Surrogate-model predictions

Zr on the Hf sublattice and Cd occupying one Hf site on neighbouring sites in monoclinic HfO2 was studied in ML-estimated HSE06, where its energy released by the reaction Cd_Hf(0) + Zr_Hf(0) → Cd_Hf–Zr_Hf(0) equals 0.07 eV.